Machine-learning estimates, not calculations

Within ML-estimated HSE06, the La-Mn pair (La_In–Mn_i) in InP is found to have a pair binding energy (EF at the VBM, positive if bound) of 0.2 eV.
Within estimated HSE06, B on La's site next to Lu on Al's site in rhombohedral LaAlO3 (R-3c) is found to have a pair binding energy (B_La⁻⁴ + Lu_Al⁰ → (B_La–Lu_Al)⁻⁴, positive if bound) of 0.82 eV.
The Fe-Sc pair (Fe_Zr–Sc_Hf) in HfZrO4 (Pc) (ordered alloy phase) was studied in estimated HSE06, where its pair binding energy (Fe_Zr⁻¹ + Sc_Hf⁻¹ → (Fe_Zr–Sc_Hf)⁻², positive if bound) equals -0.09 eV.
The Al-Sr pair (Al_Si–Sr_Hf) in hafnon (HfSiO4) was studied in estimated HSE06, where its pair binding energy (neutral pair from neutral constituents, positive if bound) equals 0.45 eV.
Within estimated HSE06, P on Ga's site next to Zn on Ga's site in CuAu-I ordered InGaAs2 (P-4m2) (an ordered alloy) is found to have a pair binding energy (EF at the VBM, positive if bound) of 0.56 eV.
Within surrogate HSE06, the Cl-Mn pair (Cl_O–Mn_i) in alpha-quartz GeO2 (P3121) is found to have a pair binding energy (neutral pair from neutral constituents, positive if bound) of 1.04 eV.
The Fe-Si pair (Fe_Al–Si_Al) in alpha-Al2O3 was studied in surrogate HSE06, where its pair binding energy (Fe_Al⁻² + Si_Al⁻¹ → (Fe_Al–Si_Al)⁻³, positive if bound) equals 0.35 eV.
Y on In's site next to a vacancy of O in bixbyite In2O3 (Ia-3) was studied in surrogate HSE06, where its pair binding energy (Fermi level at the host's own trapped hole's level, positive if bound) equals -0.14 eV.